Estimated by a model fitted to DFT

Compound & Symmetry & System & Theory & Migration barrier [eV] \\
\hline
fluorite-type cobalt disilicide & - & Zr–vacancy pair moving on the Si sublattice & estimated r2SCAN meta-GGA & 2.07 \\
aluminum arsenide & - & interstitial Cd diffusion, q = +2 & ML-r2SCAN meta-GGA & 0.72 \\
gallium arsenide & - & F–vacancy pair moving on the As sublattice, q = -1 & surrogate r2SCAN meta-GGA & 2.58 \\
BeO & P63mc & Sc migration by the vacancy mechanism, wurtzite, on Be's site, paired with a vacancy of Be, charge -1 & ML-predicted r2SCAN meta-GGA & 2.79 \\